Estimates from a network trained on simulations

We ran ML-r²SCAN on HfIr3Si4 in Pmmm and found that its average interband ε₂ between 800 and 2500 nm is 23.0.
We ran ML-r²SCAN on In2CuZn3 in P-3m1 and found that its average interband ε₂ between 800 and 2500 nm is 56.3.
When Pr5Ga3Ni8SbAs2 in P4mm is calculated with ML-r²SCAN, the average interband ε₂ between 800 and 2500 nm is 30.0.
We ran ML-r²SCAN on YPd3P2 in C2/m and found that its average interband ε₂ between 800 and 2500 nm is 35.5.
When V5Co28Si8Ni35Rh4 in C2/m is calculated with ML-r²SCAN, the average interband ε₂ between 800 and 2500 nm is 56.8.
We ran ML-r²SCAN on Pd2Pt3Cu in P-3m1 and found that its average interband ε₂ between 800 and 2500 nm is 56.9.
When Zr2NbMn in P4/mmm is calculated with ML-r²SCAN, the average interband ε₂ between 800 and 2500 nm is 50.4.
When SrCa4Al5Sn in P-6m2 is calculated with ML-r²SCAN, the average interband ε₂ between 800 and 2500 nm is 29.1.
We ran ML-r²SCAN on BaLaAgSn in F-43m and found that its average interband ε₂ between 800 and 2500 nm is 25.7.
We ran ML-r²SCAN on CaCuAgGe2 in I-4m2 and found that its average interband ε₂ between 800 and 2500 nm is 14.4.
We ran ML-r²SCAN on C4Pt3 in R-3m and found that its average interband ε₂ between 800 and 2500 nm is 32.1.
We ran ML-r²SCAN on Mn2CoB2 in P4/mbm and found that its average interband ε₂ between 800 and 2500 nm is 36.4.
We ran ML-r²SCAN on ZrPdAlGe2 in I-4m2 and found that its average interband ε₂ between 800 and 2500 nm is 32.0.
When Sr2ScPt3Sb4 in P-4m2 is calculated with ML-r²SCAN, the average interband ε₂ between 800 and 2500 nm is 18.0.
We ran ML-r²SCAN on Zr3SiS3 in I4132 and found that its average interband ε₂ between 800 and 2500 nm is 22.2.
When Ir4PdPt24Rh3 in P-1 is calculated with ML-r²SCAN, the average interband ε₂ between 800 and 2500 nm is 76.5.
We ran ML-r²SCAN on Mg3Sn2 in R-3c and found that its average interband ε₂ between 800 and 2500 nm is 11.8.
We ran ML-r²SCAN on VCu3Si2 in Immm and found that its average interband ε₂ between 800 and 2500 nm is 28.9.
When SrMg11Al in C2/m is calculated with ML-r²SCAN, the average interband ε₂ between 800 and 2500 nm is 67.6.
When V23C6 in Fm-3m is calculated with ML-r²SCAN, the average interband ε₂ between 800 and 2500 nm is 55.8.
When LaNi2Cu in R-3m is calculated with ML-r²SCAN, the average interband ε₂ between 800 and 2500 nm is 32.6.
When Sr2CuSi3 in Fmmm is calculated with ML-r²SCAN, the average interband ε₂ between 800 and 2500 nm is 12.9.
We ran ML-r²SCAN on Sc3AsS2 in P-3m1 and found that its average interband ε₂ between 800 and 2500 nm is 4.4.
When In2TcCu in Fm-3m is calculated with ML-r²SCAN, the average interband ε₂ between 800 and 2500 nm is 25.9.